Values estimated by a neural network for possibly hypothetical materials

Ga₅In₂(101̄) surface (C2/m, #12)
functional: ML-DFT-r2SCAN
γ_surf: 0.4 J/m^2